{"formula": "NaAlH4", "sg": "I41/a", "xc": "ML-r2SCAN shifted to the HSE06 gap", "refractive index in the long-wavelength limit": 1.72}
{"formula": "Pb₄Zr₃TiO₁₂", "sg": "Pm", "xc": "ML-r2SCAN+rVV10 shifted to the HSE06 gap", "refractive index in the long-wavelength limit": 2.31}
{"formula": "Tl₂SnGeBr₆", "sg": "R3", "xc": "ML-r2SCAN+rVV10 shifted to the HSE06 gap", "refractive index in the long-wavelength limit": 2.32}
{"formula": "BaPdF₆", "sg": "P3̄1c", "xc": "ML-r2SCAN shifted to the HSE06 gap", "refractive index in the long-wavelength limit": 1.69}
{"formula": "KLiS", "sg": "Cmcm", "xc": "ML-r2SCAN+rVV10 shifted to the HSE06 gap", "refractive index in the long-wavelength limit": 1.86}
{"formula": "Fr₂TiF₆", "sg": "P3̄m1", "xc": "ML-r2SCAN shifted to the HSE06 gap", "refractive index in the long-wavelength limit": 1.581}
{"formula": "Tl2ZnBr4", "sg": "P21/m", "xc": "ML-r2SCAN+rVV10 shifted to the HSE06 gap", "refractive index in the long-wavelength limit": 2.07}
{"formula": "C26H30Sn8NiAu4", "sg": "P-1", "xc": "ML-r2SCAN+rVV10 shifted to the HSE06 gap", "refractive index in the long-wavelength limit": 2.27}